Rough figures, taken from calculations and perturbed at random

* monoclinic HfO2 in P21/c, nearest-neighbour pair of Y on the Hf sublattice and the Nb-on-Hf substitution: approximate HSE06 transition level for +1/0 relative to the VBM 1.32 eV
* alpha-Al2O3, C at an Al site paired with substitutional Ga on the Al sublattice: approximate HSE06 E_B (neutral) 0.25 eV
* diamond cubic Si in Fd-3m, substitutional Te on the Si site in the first coordination shell of the Ge_Si substitutional defect: approximate HSE06 binding energy for Ge_Si(0) + Te_Si(+2) → Ge_Si–Te_Si(+2) 0.1 eV
* wurtzite GaN, C atom occupying a Ga site next to O on the N site: approximate HSE06 complex binding energy for total charge +1 1.3 eV